This document contains no calculations or measurements, only machine-learned estimates of what each named method would give. Some random noise has been added.

System: an adsorbed Ru atom and Ca at a site normally held by Mo side by side in monolayer MoSe2; functional: ML-predicted HSE06; pair stabilization energy (energy saved by combining two neutral defects into a neutral complex): 1.7 eV.
Result for substitutional Zn on the Mo site as a nearest neighbour of La on the Mo sublattice in MoS2 (P63/mmc), ML-predicted HSE06 level, neutral-state binding energy: about 0.59 eV.
With ML-predicted HSE06, the defect-pair binding energy (all species neutral, positive for attraction) for one Li atom in an interstitial position and P substituting for Ti side by side in SrTiO3 (I4/mcm) is about 1.1 eV.
Here the relaxed work of separation (cost per unit area of detaching the film, with the impurity on the more favourable face) for Rh(111) in contact with Ni2B(101) (CuAl2 structure) across an interface containing Cl at 0.85 monolayer coverage (remark: not checked against measurements) is given by ML-predicted r2SCAN as 1.7 J/m2.
Applied to a single Cu interstitial at an interface site in the Hf5Si3/Si(111) stack (remark: an idealized interface), ML-predicted r2SCAN gives the interfacial segregation energy (energy at the preferred interface site, taking the semiconductor interior as zero) as -1.6 eV.
According to ML-predicted r2SCAN, the work of separation for Mo(110) on AlPO4(10-12) (berlinite structure) with 10.4 H atoms per square nanometre trapped beneath the film (remark: not checked against measurements) equals 0.5 J/m2.
Applied to the first-neighbour pair formed by the F_i defect and Ta at an interstitial site in rutile GeO2, ML-predicted HSE06 gives the binding energy (cost of moving the two defects far apart, all species neutral) as 4.5 eV.
The predicted interfacial segregation energy for the Ag_i defect placed at the Nb-on-Si(110) interface (remark: an idealized interface), using ML-predicted r2SCAN, is -1.4 eV.
Question: For the Cu(111)-on-LaGaO3(100) (orthorhombic perovskite structure) interface carrying 10.9 B atoms per square nanometre (remark: not checked against measurements), what is the relaxed separation work in ML-predicted r2SCAN? Answer: 1.49 J/m².
Estimated interface segregation energy (referenced to the dopant inside the semiconductor, negative if the best interface site attracts it) for one P atom in place of a host Si atom at the interface of Si(110) with an overlayer of WGe2 (MoSi2 type) (remark: an idealized interface) (ML-predicted r2SCAN): -1.1 eV.
